Within ML-r²SCAN with HSE06 band edges, HfRu on AlSb(001) (remark: this method failed a lab check) is found to have an electron barrier of 1.0 eV.
Within ML-r²SCAN with HSE06 band edges, W2B on CdS(10-10) (remark: this method failed a lab check) is found to have an electron barrier of 0.1 eV.